Q: What does an ML model of the study of adsorption in HSE06 (starting from r2SCAN's structures) give for Sr$_3$Fe$_2$O$_6$ (001) [I4/mmm, tetragonal]?
A: The oxygen adsorption energy calculated with the HSE06 hybrid functional is 2.8 eV.

Task: estimate the ML-RPBE result for Ca$_2$Pt$_2$Pb (100) [Fdd2, orthorhombic].
Answer: RPBE adsorption energy of H -0.4 eV

Task: estimate the ML-RPBE result for Al$_3$VO$_6$ (010) [P2$_1$/m, monoclinic].
Answer: RPBE adsorption energy of H 0.1 eV

Task: estimate the ML-r2SCAN result for BaTe$_3$ (001) [P4/mmm, tetragonal].
Answer: r2SCAN-calculated sulfur adsorption energy ΔE_S 0.1 eV

Task: estimate the ML-RPBE result for PrAlGeH (102) [P4/nmm, tetragonal].
Answer: RPBE adsorption energy of O -1.4 eV

Task: estimate the ML-r2SCAN result for TaPd$_5$S$_2$ (10$\bar{1}$) [C2/c, monoclinic].
Answer: r2SCAN-calculated chlorine adsorption energy ΔE_Cl -1.1 eV

Task: estimate the ML-r2SCAN result for the (321) surface of FeNi4 [I4/m].
Answer: r2SCAN-calculated oxygen adsorption energy ΔE_O -0.4 eV

Q: What does an ML model of the study of adsorption in HSE06 (starting from r2SCAN's structures) give for ordered Ba$_{1.25}$Ca$_{3.75}$Al$_5$In$_{0.75}$Ga$_{0.25}$ (011) [Pmmm, orthorhombic]?
A: The sulfur adsorption energy calculated with the HSE06 hybrid functional is -2.7 eV.